Estimated by a model fitted to DFT

We ran ML-predicted HSE06 on an arsenic–vacancy defect pair (AsC–VSi) in 4H-carborundum and found that its binding energy (positive if they attract) (As_C(+1) + v_Si(0) → As_C–v_Si(+1)) is 2.16 eV.
We ran estimated HSE06 on Sn on Al's site next to interstitial Be in α-Al2O3 (R-3c) and found that its binding energy (positive if they attract) (Sn_Al(-1) + Be_i(+2) → Sn_Al–Be_i(+1)) is 2.21 eV.
We ran surrogate HSE06 on an arsenic–yttrium defect pair (AsGa–YGa) in hexagonal gallium mononitride and found that its binding energy (positive if they attract) (Fermi level at the valence band's top) is 0.19 eV.
We ran ML-estimated HSE06 on Fe on Hf's site next to interstitial N in monoclinic HfO2 (P21/c) and found that its binding energy (positive if they attract) (Fe_Hf(-1) + N_i(+2) → Fe_Hf–N_i(+1)) is 1.34 eV.
When a magnesium–carbon defect pair (Mg_{Al}–Cᵢ) in 2H-aluminium nitride is calculated with surrogate HSE06, the binding energy (positive if they attract) (Mg_Al(-1) + C_i(+4) → Mg_Al–C_i(+3)) is 2.97 eV.